ML estimates for possibly hypothetical materials:

When Al$_{3}$C$_{3}$Nb$_{2}$Ta$_{2}$Ti$_{2}$ in Immm, #71 is calculated with ML-r²SCAN, the elastic constant (C66) is 136.2 GPa. We ran ML-r²SCAN on Co$_{2}$IrNbScZn in P-1, #2 and found that its elastic constant (C66) is 70.9 GPa. When GeIr$_{2}$Pd in Cmcm, #63 is calculated with ML-r²SCAN, the elastic constant (C66) is 75.8 GPa. When AgAs$_{2}$Sr$_{2}$ in C2/c, #15 is calculated with ML-r²SCAN, the elastic constant (C66) is 26.2 GPa. When Ba2Al4RuO12 in C2/c is calculated with ML-r²SCAN, the elastic constant (C66) is 43.3 GPa. When O$_{4}$SSr in Cmcm, #63 is calculated with ML-r²SCAN, the elastic constant (C66) is 8.9 GPa. When Co$_{2}$Cr$_{5}$O$_{30}$Rh$_{3}$Sb$_{5}$ in P4$_{2}$nm, #102 is calculated with ML-r²SCAN, the elastic constant (C66) is 179.7 GPa. When Cd$_{3}$Mg$_{2}$ in I4/mmm, #139 is calculated with ML-r²SCAN, the elastic constant (C66) is 23.8 GPa. When SmMg4Ni2SbO10 in Cmmm is calculated with ML-r²SCAN+U, the elastic constant (C66) is 87.9 GPa. When Mg$_{4}$YZn in Cmmm, #65 is calculated with ML-r²SCAN, the elastic constant (C66) is 40.9 GPa. When Ca2TiSn2O8 in C2/m is calculated with ML-r²SCAN, the elastic constant (C66) is 32.0 GPa. We ran ML-r²SCAN+rVV10 on Rb3TlGa2SeS4 in P1 and found that its elastic constant (C66) is 9.8 GPa. We ran ML-r²SCAN on C$_{3}$F$_{6}$NO$_{2}$Y$_{9}$ in Cm, #8 and found that its elastic constant (C66) is 60.0 GPa. When LaMgYZn in P4mm, #99 is calculated with ML-r²SCAN, the elastic constant (C66) is 38.6 GPa. When Y11Sb5O28 in Pm is calculated with ML-r²SCAN, the elastic constant (C66) is 80.3 GPa. We ran ML-r²SCAN on KH$_{4}$C$_{2}$PO$_{6}$ in P2$_{1}$, #4 and found that its elastic constant (C66) is 12.6 GPa. We ran ML-r²SCAN on Y3Ag4In2 in C2/m and found that its elastic constant (C66) is 36.5 GPa. When Cu$_{3}$Ir$_{2}$Pd$_{2}$Si$_{4}$ in Immm, #71 is calculated with ML-r²SCAN, the elastic constant (C66) is 81.4 GPa. We ran ML-r²SCAN on Au$_{6}$SiZn in P4/mmm, #123 and found that its elastic constant (C66) is 15.6 GPa. We ran ML-r²SCAN on AgRh$_{2}$Y$_{3}$ in P4/mmm, #123 and found that its elastic constant (C66) is 32.2 GPa. When AlLaMg$_{3}$ in P2$_{1}$/m, #11 is calculated with ML-r²SCAN, the elastic constant (C66) is 33.2 GPa. When Ca$_{2}$F$_{25}$Fe$_{3}$Pd$_{3}$ in P2$_{1}$, #4 is calculated with ML-r²SCAN+U, the elastic constant (C66) is 27.2 GPa. We ran ML-r²SCAN on La$_{3}$Zn$_{4}$Zr in P4/mmm, #123 and found that its elastic constant (C66) is 42.6 GPa. We ran ML-r²SCAN on Mn$_{2}$PuSi$_{2}$ in I4/mmm, #139 and found that its elastic constant (C66) is 78.8 GPa. When Nb$_{3}$Y$_{2}$Zn$_{4}$ in P4$_{1}$2$_{1}$2, #92 is calculated with ML-r²SCAN, the elastic constant (C66) is 61.8 GPa. We ran ML-r²SCAN on HfTi$_{2}$ in I4/mmm, #139 and found that its elastic constant (C66) is 31.2 GPa. When WMnSb in Pnma is calculated with ML-r²SCAN, the elastic constant (C66) is 49.4 GPa. We ran ML-r²SCAN+rVV10 on C$_{14}$H$_{6}$BiClN$_{2}$O$_{4}$ in P-1, #2 and found that its elastic constant (C66) is 8.8 GPa. When La3VO6 in Cmc21 is calculated with ML-r²SCAN+U, the elastic constant (C66) is 33.6 GPa. We ran ML-r²SCAN on Ca$_{2}$Ni$_{2}$Zn in C2/m, #12 and found that its elastic constant (C66) is 27.6 GPa. When C$_{4}$H$_{9}$N$_{4}$Sb in C2/m, #12 is calculated with ML-r²SCAN+rVV10, the elastic constant (C66) is 5.7 GPa. When Al$_{2}$CuIr$_{2}$Ti$_{2}$Zn in P2$_{1}$/c, #14 is calculated with ML-r²SCAN, the elastic constant (C66) is 31.7 GPa.